Surrogate-model predictions

bulk hexagonal BN, B_N-Ti_B pair by estimated HSE06 => neutral binding energy 1.75 eV
diamond, interstitial C immediately neighbouring Au substituting for C by ML-predicted HSE06 => binding energy of the complex formed via Au_C(+1) + C_i(+1) → Au_C–C_i(+2) 4.71 eV
zinc-blende GaAs, one Cl atom in place of a host As atom and the F_As substitutional defect side by side by ML-HSE06 => fixed-charge binding energy for Cl_As(0) + F_As(0) → Cl_As–F_As(0) 1.32 eV
4H-SiC, Na on the C site beside an In_C substitution by ML-estimated HSE06 => binding energy at E_F = the conduction band's bottom 0.08 eV